Machine-learning estimates, not calculations

{"formula": "Cu(110) (Fm3̄m) on a NbGe₂(101̄1) (P6₂22) substrate", "xc": "ML-r2SCAN+rVV10", "work of separation [J/m²]": 2.89}
{"formula": "PtGe(011) (Pnma) on an Y₄C₅(100) (Pbam) substrate", "xc": "ML-r2SCAN+rVV10", "work of separation [J/m²]": 2.15}
{"formula": "Ta₂B(101) (CuAl2 structure)–Fe(110) interface", "xc": "ML-r2SCAN+rVV10", "remark": "this method has passed no lab check, and failed one on pairs that react", "work of separation [J/m²]": 4.78}
{"formula": "Fe₃Si(100) (Fm3̄m) on a V₃Sb(100) (Pm3̄n) substrate", "xc": "ML-r2SCAN+rVV10", "work of separation [J/m²]": 4.44}
{"formula": "Cu₂ZnSnS₄(001) (I4̄) on a GaN(112̄0) (P6₃mc) substrate", "xc": "ML-r2SCAN+rVV10", "work of separation [J/m²]": 1.48}
{"formula": "ZrSi(010) (Cmcm) on a Cu₂CdGeTe₄(001) (I4̄2m) substrate", "xc": "ML-r2SCAN+rVV10", "remark": "this method failed a lab check: work of separation", "work of separation [J/m²]": 1.25}
{"formula": "PtCoO₂(0001) (R3̄m) on an In(101) (I4/mmm) substrate", "xc": "ML-r2SCAN+rVV10", "work of separation [J/m²]": 4.25}
{"formula": "BaZnOS(010) (Cmcm) on an InN(112̄0) (P6₃mc) substrate", "xc": "ML-r2SCAN+rVV10", "work of separation [J/m²]": 0.79}
{"formula": "Ti₂O(101̄0) (P3̄m1) on a VNi₃(001) (I4/mmm) substrate", "xc": "ML-r2SCAN+rVV10", "work of separation [J/m²]": 5.33}
{"formula": "RbHoS₂(101̄4) (R3̄m) on a Li₃Sb(111) (Fm3̄m) substrate", "xc": "ML-r2SCAN+rVV10", "work of separation [J/m²]": 0.77}
{"formula": "Zr₂InN(0001) (P6₃/mmc) on a TiSe(101̄0) (P6₃/mmc) substrate", "xc": "ML-r2SCAN+rVV10", "work of separation [J/m²]": 2.51}
{"formula": "I41/a CaMoO4(001) on Pmc21 AlGaN2(100) [wurtzite (11-20)]", "xc": "ML-r2SCAN+rVV10", "work of separation [J/m²]": 2.24}